Machine-learning estimates, not calculations

| compound | system | theory | E_B (neutral) [eV] |
|---|---|---|---|
| zinc-blende GaP | Mn on the Ga site paired with S at a P site | ML-estimated HSE06 | 2.45 |